Values estimated by a neural network for materials that may not exist.

When rhombohedral CsRbNa4P2 in #166 is calculated with ML-LAK, the estimated band gap is 1.34 eV.
We ran ML-r²SCAN on the (310) Ruddlesden–Popper Sr3Zr2O7 surface in #36 and found that its ionization potential is 4.56 eV.
When triclinic Ba11Sr3SiSb2As12 in #2 is calculated with ML-r2SCAN+rVV10, quasi-harmonic to first order, the mean linear thermal expansion at 300 K by r2SCAN is 13.7 10⁻⁶/K.
When monoclinic Mg32RhO33 in #12 is calculated with ML-r²SCAN (remark: without LO-TO splitting), the highest zone-center phonon frequency is 647 cm⁻¹.